| Compound | Functional | Remark | Result |
|---|---|---|---|
| amorphous 89Al2O3·11Y2O3 | ML-r2SCAN | a learned potential made the glass | predicted band gap including tail states 4.18 eV |
| a-Al0.8Zr0.2O1.6–4H-SiC interface | ML-r2SCAN with hybrid band edges | a learned potential made the glass; this method failed a lab check | E_c(Al0.8Zr0.2O1.6) - E_c(4H-SiC) 1.11 eV |